Estimates, from a fitted model

ML-estimated forbidden gap [electron volts]
PbTe0.5Se0.35S0.075Si0.075 is 0.45
Gd0.6Sc1.4Se3 is 1.10
BiI0.48Br0.52O is 1.85
Pt0.99As0.01O2 is 1.41
In1.94Mo0.06O3 is 3.15
Bi3O14SbTa3 is 3.25
KTa3Se2O12 is 3.98
Na2GaInS4 is 3.15
TlGa2In3Se8 is 2.10
Tl0.8In0.66Sn0.34Se2 is 1.61
Co2.81In0.19O4 is 1.45
CsSn0.1Ge0.9Br3 is 2.36
NdCd3P3 is 0.81
Pr(InSe2)3 is 0.99
monoclinic CsBi(WO4)2 (C2/c) is 3.27
Na2Sr6Cr2N8O is 1.69